Machine-learning estimates, not calculations

| Crystal | Space group | System | Functional | Result |
|---|---|---|---|---|
| 3C-SiC | F-43m | Cl on C's site next to a vacancy of Si | surrogate HSE06 | binding energy (positive if they attract) (Cl_C(+2) + v_Si(-1) → Cl_C–v_Si(+1)) 4.91 eV |
| monoclinic hafnium oxide | P2$_{1}$/c | nearest-neighbor P$_\text{O}$–Na$_\text{i}$ pair | ML-estimated HSE06 | binding energy (positive if they attract) (P_O(-1) + Na_i(-1) → P_O–Na_i(-2)) 0.34 eV |